At the ML-r2SCAN shifted to the HSE06 gap with spin–orbit coupling level, NiB₂S₄ (space group Cccm) shows an efficiency of an ideal solar cell 0.5 μm thick by direct absorption of 19 %.

According to ML-DFT (r2SCAN), the protactinium vanadium oxide PaVO₅ (space group P2₁/c) has a mean longitudinal polar phonon of 68 meV.

At the ML-r2SCAN+U level, the rubidium copper iron fluoride RbCuFeF₆ (space group P1̄) shows a largest spin moment within a sphere of 4.0 μB.

According to ML-r2SCAN+rVV10, the barium lanthanum gallium sulfide Ba₃LaGaS₆ (space group R3̄c) (at 300 K) has a median speed (heat carriers) of 2.3 km/s.

According to ML-r2SCAN with spin–orbit coupling, Fr₃ZrI₇Br₂ (space group Cmmm) has a r2SCAN gap with the coupling of 1.4 eV.

At the ML-DFT (r2SCAN) level, Cd₂SnSiSb₄ (space group I4̄) shows a strongest infrared line of 319 cm-1.

According to ML-DFT (r2SCAN), LaAgIn4 (space group Cmcm) has a volume of 25 Å³/atom.

According to ML-r2SCAN+U, LiYCuSb4 (space group Imma) has a spin polarisation at Fermi level of 5 %.

At the ML-r2SCAN+U level, the nickel magnesium copper oxide Ni₂MgCuO₈ (space group P2/m) (remark: probably metallic, and in good metals electrons carry most of the heat) shows a minimum lattice thermal conductivity of 1.8 W/(m K).

According to ML-DFT (r2SCAN), LaAuZn intermetallic (space group P6̄m2) has a resistivity times mean free path of 14 ×10⁻¹⁶ Ω m².

According to ML-r2SCAN with spin–orbit coupling, LaTeO₃(NO₃) (space group Cmce) has a valence spin splitting coefficient α of 0.000 eV Å.

According to ML-DFT (r2SCAN), YCuIn intermetallic (space group P6̄2m) has an interband ε2 (1.5 eV) of 26.